Estimated by a model fitted to DFT

According to ML-HSE06 hybrid DFT, P on O's site next to S on O's site in InGaZnO4 [P2/m] (an ordered alloy) has a binding energy (positive if they attract) (between neutral defects) of 0.41 eV.

According to estimated HSE06 hybrid DFT, the hydrogen-gallium pair (H_C–Ga_C) in 4H-SiC has a binding energy (positive if they attract) (between neutral defects) of 2 eV.

At the ML-estimated HSE06 hybrid DFT level, the yttrium-hafnium pair (Y_Al–Hf_Al) in α-Al2O3 shows a binding energy (positive if they attract) (Hf_Al(0) + Y_Al(0) → Hf_Al–Y_Al(0)) of 0.5 eV.

According to ML-predicted HSE06 hybrid DFT, Si on C's site next to Sn on C's site in C [Fd-3m] has a binding energy (positive if they attract) (Fermi level at the valence band's top) of -1.79 eV.

According to ML-predicted HSE06 hybrid DFT, the molybdenum-boron pair (Mo_B–B_N) in h-BN [No. 194] has a binding energy (positive if they attract) (B_N(0) + Mo_B(0) → B_N–Mo_B(0)) of 3.97 eV.

According to surrogate HSE06 hybrid DFT, Ge on Al's site next to interstitial Co in wurtzite AlN [P63mc] (remark: shallow levels aren't counted) has a transition level above valence band (+3/+2) of 0.95 eV.

At the ML-HSE06 hybrid DFT level, diffusion of interstitial iron in GeO2 [No. 136] (rutile, q=+3) shows a migration barrier of 0.72 eV.

According to ML-HSE06 hybrid DFT, the nitrogen-cobalt pair (N_i–Co_i) in bixbyite In2O3 (remark: shallow levels aren't counted) has a transition level above valence band (+1/0) of 2.33 eV.

At the ML-predicted HSE06 hybrid DFT level, the gallium-barium pair (Ga_Zr–Ba_Zr) in monoclinic ZrO2 shows a binding energy (positive if they attract) (Ba_Zr(0) + Ga_Zr(-1) → Ba_Zr–Ga_Zr(-1)) of 1.66 eV.

According to ML-estimated HSE06 hybrid DFT, the tantalum-boron pair (Ta_Ga–B_Ga) in zinc blende GaAs has a binding energy (positive if they attract) (Fermi level at mid-gap) of 0.03 eV.

According to ML-predicted HSE06 hybrid DFT, B on Si's site next to Ga on N's site in β-Si3N4 [P63/m] (remark: shallow levels aren't counted) has a transition level above valence band (-2/-3) of 5.35 eV.

At the ML-HSE06 hybrid DFT level, La on Ga's site next to Zn on Ga's site in beta-Ga2O3 [C2/m] shows a binding energy (positive if they attract) (Fermi level at mid-gap) of 0.11 eV.

At the ML-estimated HSE06 hybrid DFT level, diffusion of interstitial chromium in SiO2 [No. 154] (α-quartz, q=+3) shows a migration barrier of 0.46 eV.

At the ML-predicted HSE06 hybrid DFT level, Ta on Hf's site next to interstitial Mn in HfO2 [Pca21] shows a binding energy (positive if they attract) (Ta_Hf(+1) + Mn_i(+1) → Ta_Hf–Mn_i(+2)) of 0.18 eV.

According to surrogate HSE06 hybrid DFT, the zirconium-nitrogen pair (Zr_Si–N_O) in zircon-type HfSiO4 (remark: shallow levels aren't counted) has a transition level below conduction band (+5/+4) of 6.23 eV.

At the ML-predicted HSE06 hybrid DFT level, F on Te's site next to interstitial C in zinc-blende CdTe [F-43m] (remark: shallow levels aren't counted) shows a transition level below conduction band (+1/-1) of 0.17 eV.

According to estimated r2SCAN meta-GGA, diffusion of interstitial fluorine in Sc2O3 [No. 206] (bixbyite, q=-1) has a migration barrier of 1.6 eV.

At the surrogate r2SCAN meta-GGA level, vanadium migration by the interstitial mechanism in ZnO [P63mc] (wurtzite, charge 0) shows a migration barrier of 1.04 eV.

According to ML-estimated HSE06 hybrid DFT, Ag on In's site next to Ge on In's site in zinc-blende InP [F-43m] has a binding energy (positive if they attract) (Ag_In(-1) + Ge_In(+1) → Ag_In–Ge_In(0)) of 0.4 eV.

At the ML-HSE06 hybrid DFT level, the oxygen-cadmium pair (O_i–Cd_Si) in diamond cubic Si [No. 227] shows a binding energy (positive if they attract) (Fermi level at the valence band's top) of 0.5 eV.

At the ML-predicted HSE06 hybrid DFT level, Ta on Y's site next to Zn on Y's site in cubic Y2O3 [Ia-3] (remark: shallow levels aren't counted) shows a transition level above valence band (0/-1) of 4.72 eV.

According to surrogate HSE06 hybrid DFT, Zr on Ga's site next to interstitial Ga in wurtzite GaN [P63mc] (remark: shallow levels aren't counted) has a transition level above valence band (+1/0) of 2.83 eV.

According to estimated HSE06 hybrid DFT, diffusion of interstitial platinum in TiO2 [No. 141] (anatase, q=0) has a migration barrier of 1.29 eV.

At the ML-HSE06 hybrid DFT level, the chlorine-titanium pair (Cl_i–Ti_Ga) in zinc blende GaP (remark: shallow levels aren't counted) shows a transition level above valence band (-1/-2) of 2.18 eV.

According to ML-predicted r2SCAN meta-GGA, S migration by the interstitial mechanism in SiGe [F-43m] (ordered zinc-blende, charge +1) has a migration barrier of 1.3 eV.